## CoAl(110) on KTaO3(110) (cubic perovskite structure)
ML-r2SCAN+rVV10 with HSE06 band edges results
electron Schottky barrier: -0.30 eV